The (011) surface of CaIn2 (space group Imma) was studied in ML-DFT (r2SCAN), where its workfunction equals 3.4 eV.

the monoclinic Pd<sub>5</sub>Hg(100) surface (space group Cm, no. 8) was studied in ML-DFT (r2SCAN), where its workfunction equals 4.9 eV.

Within ML-DFT (r2SCAN), the hexagonal Y<sub>3</sub>PdAl<sub>3</sub>Ge<sub>2</sub>(10-10) surface (space group P-62m, no. 189) is found to have a workfunction of 3.0 eV.

Within ML-DFT (r2SCAN), the orthorhombic ScTiRu<sub>4</sub>MgSi(010) surface (space group Pmmm, no. 47) is found to have a workfunction of 4.2 eV.

Within ML-DFT (r2SCAN), the monoclinic Ca<sub>5</sub>Au<sub>2</sub>(100) surface (space group C2/c, no. 15) is found to have a workfunction of 2.7 eV.

the hexagonal Sc<sub>12</sub>Al<sub>8</sub>Ga<sub>7</sub>(10-12) surface (space group P6<sub>3</sub>/mmc, no. 194) was studied in ML-DFT (r2SCAN), where its workfunction equals 3.7 eV.

Within ML-DFT (r2SCAN), the monoclinic LiV<sub>2</sub>Si<sub>2</sub>N(001) surface (space group P2/m, no. 10) is found to have a workfunction of 3.0 eV.

Within ML-DFT (r2SCAN), the triclinic Cr<sub>13</sub>Re<sub>2</sub>(1-21) surface (space group P-1, no. 2) is found to have a workfunction of 4.7 eV.

Within ML-DFT (r2SCAN), the orthorhombic Pt<sub>3</sub>PbSb<sub>2</sub>(190) surface (space group Cmcm, no. 63) is found to have a workfunction of 4.5 eV.

Within ML-DFT (PBEsol), the orthorhombic Co<sub>2</sub>AlB<sub>2</sub>(041) surface (space group Cmmm, no. 65) is found to have a workfunction of 5.0 eV.

The (10-11) surface of GaCr3VSe8 (space group R3m) was studied in ML-DFT (r2SCAN), where its workfunction equals 5.1 eV.

Within ML-DFT (r2SCAN), the (110) surface of Be2CuO (space group Cmcm) is found to have a workfunction of 4.2 eV.